Formula; Space group; Method; Result
AuGa4S9Sb2; Pm; ML-r2SCAN+rVV10; estimated least direct gap with spin-orbit coupling 0.7 eV
Cs3GdO8V2; P-3m1; ML-r2SCAN shifted to the HSE06 gap; Abbe number 31